Machine-learning estimates, not calculations

W substituting for Hf and Y on the Hf sublattice on neighbouring sites in polar orthorhombic HfO2 was studied in ML-HSE06, where its fixed-charge binding energy for W_Hf(+1) + Y_Hf(-1) → W_Hf–Y_Hf(0) equals 0.3 eV. A nearest-neighbor pair of Ta replacing an Al atom and Hf substituting for Al in wurtzite AlN was studied in estimated HSE06 (remark: shallow levels aren't counted), where its +2/+1 ionization level above the VBM equals 3.47 eV. Y on Mg's site next to interstitial H in B1 MgO was studied in surrogate HSE06, where its charge-neutral pair binding energy equals 3.34 eV. Substitutional P on the Zr sublattice paired with a Ni atom at an interstitial site in monoclinic ZrO2 was studied in ML-estimated HSE06, where its Fermi-level-dependent binding energy at the host's own trapped hole's level equals 0.23 eV.